crystal & symmetry & system & theory & remark & result \\
\hline
amorphous Ge72Ti14Te9Al5 oxide & - & - & ML-r2SCAN+rVV10 & a learned potential made the glass & formation energy -1.94 eV/atom \\
V3B2 on Si(110) & - & - & ML-DFT-r2SCAN & - & interface energy 1.18 J/m² \\
Cs2Ti8SnO19 & R-3m & (0001) surface & ML-r2SCAN+rVV10 & - & ionization potential 5.22 eV \\
Cu(111)/pseudobrookite-type Ta$_3$N$_5$(011) & - & - & ML-r2SCAN+rVV10 & this method failed a lab check & work of separation 1.43 J/m² \\
ordered Ca$_3$As$_{0.5}$P$_{1.5}$ & #146 & at 300 K & ML-r2SCAN+rVV10 & - & isotopically pure lattice thermal conductivity 2.88 W/(m K) \\
Co2 O11 Ta4 & #167 & - & ML-DFT-r2SCAN & - & formation energy -2.56 eV per atom \\
Ag1 F2 Rb1 & #6 & - & ML-DFT-r2SCAN & - & mean electron effective mass 0.62 electron masses \\
Mg16 P32 Si8 Sn7 Ti1 & #81 & - & ML-r2SCANh & - & formation energy -0.49 eV per atom \\